Surrogate-model predictions

When a complex of vanadium in an interstitial position and a carbon-on-oxygen substitution in sinoite (Si2N2O) is calculated with ML-estimated HSE06, the complex binding energy (Fermi level at the conduction band minimum, energy released on pairing) is -0.27 eV.
We ran surrogate HSE06 on an interstitial O atom next to Ge occupying one C site in C [Fd-3m] and found that its complex binding energy, Ge_C(0) + O_i(0) + h⁺ → Ge_C–O_i(+1) is 0.27 eV.